A fitted model's guesses for possibly hypothetical materials

Compound & Theory & Remark & Valence offset (film less substrate) [eV] \\
\hline
Nd$_2$O$_2$S(0001) on top of PtP$_2$(100) & ML-r²SCAN+rVV10 with HSE06 band edges & 4f levels left out & -1.5 \\